Surrogate-model predictions for materials that may not exist

## junction between InP and Al0.75Ga0.25As0.5Sb0.5 on InAs(001)
ML-HSE06 with spin–orbit coupling results
remark: this method failed a lab check
hole barrier from the first layer into the second: -0.39 eV

## Br3Nd3O6U [P6_3/m]
ML-r²SCAN results
bulk modulus: 76 GPa

## junction between SrZrO3 and Ba0.5Pb0.5HfO3 on K0.5Ag0.5Ta0.75Sb0.25O3(001)
an ML model of a dielectric-dependent hybrid with spin–orbit coupling results
remark: this method failed a lab check
electron barrier from the first layer into the second: -0.95 eV

## N5WY3 [R-3m]
ML-r²SCAN results
electronic permittivity: 7.20

## benitoite-type BaGe3O9Ti
ML-HSE results
electronic permittivity: 3.22

## ZrO2-ended BaZrO3 (001) covered by Cd (0001)
ML-r2SCAN+rVV10 with HSE06 band edges results
electron barrier: 1.56 eV

## Ba2Ca2I4Sn [P1]
ML-r2SCAN+rVV10 results
hole mass: 1.16 m_e

## AlO32Sn15 [Fmmm]
ML-r²SCAN results
predicted band gap: 0.00 eV